Calculated results with some random noise added

- monoclinic HfO2, In_Hf-V_O complex: approximate HSE06 ε(+2/+1) referenced to the valence band edge 0.55 eV